Estimates, from a fitted model

Columns: ML-estimated thermionic work function [eV]; ML-estimated atomic volume Ω [Å³/atom]
Ni₀.₀₈Zr₀.₉₂ = 3.69 22
Zn₁.₅₈Sn₀.₄₂N₂ = 4.63 12.2
CsMg2S3 = 4.04 27
Tb₆Ce = 2.94 32
K₁₁Tl₆Cl₂₉ (C2/m) = 5.28 29
WAg₂ = 4.51 16.4
P₀.₉₉Te₀.₀₁ = 4.44 21
K₂Y₂Hg₃Bi₆S₁₆ = 4.96 25
La₀.₆Sr₀.₄P₆ = 4.24 21
Ni₀.₂Fe₀.₈As = 4.87 13.9
CoSe₂Pd = 5.11 17.2
Ag₀.₆₇Ge₀.₃₃ = 4.38 17.4
BaCl₆ (Pm3̄m) = 5.65 29
LiB₂ = 3.52 9.2
CuCNO = 5.28 14.0
Ti₀.₀₁Tm₀.₉₉O₂ = 4.55 12.5
KN₀.₀₅C₀.₉₅ = 3.02 25
Ca₆Be₂Zn₂Ge₃Se₁₆ = 4.88 24
Hf13S24 = 5.27 22
HfNd₂ = 3.12 30
SnAs₂S₆ = 5.13 24
NiS₀.₉₆O₀.₀₄ = 5.42 13.8
NaRu₂N₂ = 3.41 11.9